Estimates from a network trained on simulations for materials that may not exist

ML-r2SCAN run on SrAl4Ga2 (R-3c) finished: ρλ product along the best axis = 14.1 ×10⁻¹⁶ Ω m²